ML-r2SCAN predicts that V3Pd on amorphous HfO2 (remark: a learned potential made the glass; this method failed a lab check) has a gate electrode EWF of 3.93 eV.
ML-DD-RSH-CAM gives Sb on the Se site in orthorhombic BeSe2Zn (space group Pna21, #33) (remark: further charges may be stable) a (0/-1) level relative to the valence band maximum of 1.58 eV.
ML-r2SCAN predicts that orthorhombic Ge2Pd3Sr (space group Imma, #74) has a Drude plasma frequency of 3.42 eV.
an ML model of a dielectric-dependent hybrid + spin-orbit coupling gives the SrZrxSn1−xO3 (x = 0.25)/LaScO3 heterojunction, coherently strained to (001)-oriented Ba0.5Pb0.5Hf0.75Ti0.25O3 (remark: this method failed a lab check) a conduction-band edge of LaScO3 above that of SrZr0.25Sn0.75O3 of 1.44 eV.
ML-HSE06 predicts that K2YO2(O2) (space group Pbcn) has an E_f of -1.83 eV/atom.
ML-r2SCAN gives the (111) cubic Hf3Li7O33Ta14 surface (space group Fm-3, #202) a r²SCAN ΔE_ads(H) of -1.21 eV.
ML-r2SCAN gives amorphous S-Ge-Se (26 at.% Ge and 15 at.% Se, balance S) (remark: a learned potential made the glass) a static dielectric constant of 5.83.
ML-r2SCAN gives monoclinic F2O10Ra4SbTaZn2 (space group Cm, #8) an estimated E_gap of 2.75 eV.
ML-r2SCAN with HSE06 band edges gives the Si(111)–W5Si3 interface, with segregated F (remark: this method failed a lab check) a φBn of 0.48 eV.
ML-HSE06 predicts that orthorhombic Be2Mn2O7Sb (space group Pmma, #51) has an estimated E_gap of 1.63 eV.
ML-r2SCAN+rVV10 gives TiN(001) on VC(110) (rock salt structure) (remark: this method failed a lab check) an interfacial work of separation of 3.04 J/m^2.
ML-r2SCAN predicts that a neutral Pt monovacancy in tetragonal LuPt5Si (space group P4/mmm, #123) (μ_Pt at the Pt-rich limit) has a formation enthalpy of 1.35 eV.
ML-r2SCAN+rVV10 with HSE06 band edges gives P21/c Ca3WO6(010) covered by P42/mnm RuO2(100) (remark: this method failed a lab check) a φBn of 1.67 eV.
ML-r2SCAN+rVV10 gives a film of P63/mmc Ti(10-11) on I4/mmm K2MgH4(001) (remark: this method failed a lab check) an interfacial work of separation of 0.94 J/m^2.
an ML model of the study of adsorption in HSE06+D4 (starting from r2SCAN's structures) gives the (0001) surface of Cr5Ni2 (space group R-3m) a H adsorption energy (HSE06+D4) of -0.80 eV.
ML-r2SCAN+rVV10 gives a Bi(0001) contact to 1L PtS2 an unrelaxed W_sep of 0.33 J/m^2.
ML-r2SCAN gives the (221) cubic O3ScTi surface (space group Pm-3m, #221) a specific surface energy of 0.79 J/m^2.
ML-r2SCAN gives hexagonal B2GeNb4P (space group P-6m2, #187) an estimated E_gap of 0.00 eV.
ML-r2SCAN gives a dilute solid solution of germanium in hexagonal Hf (space group P63/mmc, #194) a solution energy E_sol (elemental solute reference) of -0.63 eV.
ML-r2SCAN with HSE06 band edges predicts that Ni on the Tl site in trigonal Ag3S2Tl (space group P-3m1, #164) (remark: further charges may be stable) has a (0/-1) level relative to the valence band maximum of 1.19 eV.
ML-r2SCAN+rVV10 predicts that monolayer SnSe on Al(100) has an unrelaxed W_sep of 0.59 J/m^2.
ML-r2SCAN gives tetragonal O6SY2 (space group I41/acd, #142) an estimated E_gap of 5.65 eV.
ML-HSE06 predicts that Ta on the Zn site in wurtzite-derived N4WZn3 (remark: further charges may be stable) has a (+1/0) level relative to the valence band maximum of 3.22 eV.
ML-HSE06 on a learned potential's paths predicts that O vacancy hopping in orthorhombic InO3Y (ion charge: -2, path: the easiest) has a diffusion energy barrier of 0.45 eV.